These calculated values have been blurred a little, so none is exact

[approximate HSE06] β-Ga2O3, Be on the Ga site paired with the Ga vacancy (remark: Be_Ga–v_Ga can rearrange into a lower defect): transition level above valence band (-2/-3) = 2.61 eV
[approximate HSE06] sapphire (Al2O3), Ge atom occupying an Al site paired with an O interstitial: thermodynamic charge transition level (-1/-3) from the valence band = 5.74 eV